| compound | symmetry | case | theory | off-diagonal contribution to lattice thermal conductivity in percent |
|---|---|---|---|---|
| NdSeF | P4/nmm | at 300 K | ML-r²SCAN | 3.4 |
| tavorite-type FFeO₄S | P1̄ | evaluated at temperature T = 300 K | ML-r2SCAN+U | 10.1 |
| AgCd₂InS₄ | I4̄2m | evaluated at temperature T = 300 K | ML-r2SCAN+rVV10 | 5.2 |
| KSmS2 | R-3m | at 300 K | ML-r2SCAN+rVV10 | 1.6 |
| La4O3(BO3)2 | P21/c | at 300 K | ML-r²SCAN | 30.1 |
| La₂O₈PV | I4̄m2 | evaluated at temperature T = 300 K | ML-r²SCAN | 4.8 |
| Li₃MoN₄Na₃ | Cmmm | evaluated at temperature T = 300 K | ML-r²SCAN | 10.3 |
| BaMgSeTe | P3m1 | evaluated at temperature T = 300 K | ML-r2SCAN+rVV10 | 1.7 |
| LaGaO3 | Cmcm | at 300 K | ML-r²SCAN | 12.1 |
| AgGeTe₇Y₃ | P6₃ | evaluated at temperature T = 300 K | ML-r2SCAN+rVV10 | 24.7 |
| NdRbS₂ | R3̄m | evaluated at temperature T = 300 K | ML-r2SCAN+rVV10 | 1.8 |
| Ba12Co3NiO16 | P21 | at 300 K | ML-r2SCAN+U | 38.1 |
| ScAsO₄ (scandium arsenate) | C2/m | evaluated at temperature T = 300 K | ML-r2SCAN+U | 4.2 |
| C2H8NO2P | P21/c | at 300 K | ML-r²SCAN | 26.2 |
| AgFMgTe | Pc | evaluated at temperature T = 300 K | ML-r²SCAN | 19.5 |
| BiGa₆O₁₆SbSr₄ | R3m | evaluated at temperature T = 300 K | ML-r²SCAN | 49.5 |
| AlK₂NaO₃ | C2/m | evaluated at temperature T = 300 K | ML-r2SCAN+U | 20.5 |
| F₂GeO₈PbSb₂ | Cmmm | evaluated at temperature T = 300 K | ML-r²SCAN | 6.7 |
| OSrTeZn | P6₃mc | evaluated at temperature T = 300 K | ML-r²SCAN | 1.6 |
| CdTe₄Tl₂ | I4̄ | evaluated at temperature T = 300 K | ML-r2SCAN+rVV10 | 4.4 |
| AcNi₂O₅ | Pbam | evaluated at temperature T = 300 K | ML-r2SCAN+U | 3.0 |
| AgCa₂LaSe₄ | P2/m | evaluated at temperature T = 300 K | ML-r²SCAN | 17.4 |
| La₃O₆W | R3̄ | evaluated at temperature T = 300 K | ML-r2SCAN+U | 5.9 |
| CuH₆Mo | P1̄ | evaluated at temperature T = 300 K | ML-r2SCAN+U | 5.1 |